Surrogate-model predictions

{"compound": "I4/mcm Mo5Ge3(100)/Fm-3m BaTe(100) stack", "method": "ML-r2SCAN+rVV10", "remark": "this method failed a lab check: work of separation", "work of separation per unit area [J/m2]": 1.04}
{"compound": "R-3m SrSn2As2(0001)/C2/c YNbO4(010) stack", "method": "ML-r2SCAN+rVV10", "remark": "this method failed a lab check: work of separation", "work of separation per unit area [J/m2]": 0.34}
{"compound": "Fd-3m LaPt2(110) on I-42d CuBSe2(101)", "method": "ML-r2SCAN+rVV10", "remark": "this method failed a lab check: work of separation", "work of separation per unit area [J/m2]": 1.94}
{"compound": "Fm-3m HfN(100)/Fm-3m NbN(100) stack", "method": "ML-r2SCAN+rVV10", "work of separation per unit area [J/m2]": 3.74}
{"compound": "interface between Sc(0001) and IrSi(011)", "method": "ML-r2SCAN+rVV10", "remark": "this method has passed no lab check, and failed one on pairs that react", "interface separation energy [J/m2]": 4.59}
{"compound": "F-43m InP(100)/Fm-3m SnF3(110) stack", "method": "ML-r2SCAN+rVV10", "work of separation per unit area [J/m2]": 0.67}
{"compound": "Pm-3m ErMg(100) on P63/mmc Re(10-10)", "method": "ML-r2SCAN+rVV10", "work of separation per unit area [J/m2]": 3.63}
{"compound": "P6/mmm YGa2(11-20)/P6_3/mmc Co(0001) stack", "method": "ML-r2SCAN+rVV10", "work of separation per unit area [J/m2]": 3.24}
{"compound": "Fm-3m HoAs(100)/I4_1md NbAs(001) stack", "method": "ML-r2SCAN+rVV10", "work of separation per unit area [J/m2]": 2.42}
{"compound": "Cmcm SrSn(001)/Pmc2_1 ScAlN2(100) [wurtzite (11-20)] stack", "method": "ML-r2SCAN+rVV10", "remark": "this method failed a lab check: work of separation", "work of separation per unit area [J/m2]": 1.03}
{"compound": "P2_13 CoSi(100)/Fm-3m Ni(111) stack", "method": "ML-r2SCAN+rVV10", "work of separation per unit area [J/m2]": 3.85}
{"compound": "P4/mmm TiAl(001)/I4/m Hf5Te4(110) stack", "method": "ML-r2SCAN+rVV10", "work of separation per unit area [J/m2]": 2.34}
{"compound": "P-62m TaN(11-20) on Fm-3m NdSe(100)", "method": "ML-r2SCAN+rVV10", "work of separation per unit area [J/m2]": 2.09}
{"compound": "Fm-3m ZrN(100)/Pm-3m MgPd(110) stack", "method": "ML-r2SCAN+rVV10", "work of separation per unit area [J/m2]": 1.84}
{"compound": "Fm-3m LuN(100)/Fd-3m Ca2Ta2O7(100) stack", "method": "ML-r2SCAN+rVV10", "work of separation per unit area [J/m2]": 1.01}
{"compound": "Pm-3m TmMg(100)/I4/m Zr5Te4(110) stack", "method": "ML-r2SCAN+rVV10", "work of separation per unit area [J/m2]": 1.74}